Surrogate-model predictions

Within ML-DFT-r2SCAN, migration of the Cr interstitial in Si (silicon) (Fd-3m) (diamond-cubic, doubly positive) is found to have a migration barrier of 0.91 eV. Migration of the As interstitial in GeO2 (germanium oxide) (P4_2/mnm) (rutile, net charge +5) was studied in ML-estimated DFT-r2SCAN, where its migration barrier equals 1.29 eV. Migration of the Te interstitial in SnO (stannous oxide) (P4/nmm) (tetragonal, net charge 0) was studied in surrogate DFT-r2SCAN, where its migration barrier equals 0.68 eV. Within ML-estimated DFT-r2SCAN, migration of the Cr interstitial in TiO2 (titania) (I4_1/amd) (anatase, net charge +4) is found to have a migration barrier of 1.34 eV.